Surrogate-model predictions

AlB2-type YSi₂(101̄0) grown on Na₂Se(111) by ML-predicted r²SCAN+rVV10 (remark: this method failed a lab check: work of separation) → work of separation 0.37 J/m²
Pt₂Ge(101̄0) grown on CsCl(110) by ML-predicted r²SCAN+rVV10 (remark: this method failed a lab check: work of separation) → work of separation 0.51 J/m²
Mo₂GaC(101̄2) grown on Ti₅Si₃(101̄1) by ML-predicted r²SCAN+rVV10 → work of separation 4.24 J/m²
TiN(100) grown on rhombohedral LaAlO₃(112̄0) by ML-predicted r²SCAN+rVV10 (remark: this method failed a lab check: work of separation) → work of separation 1.42 J/m²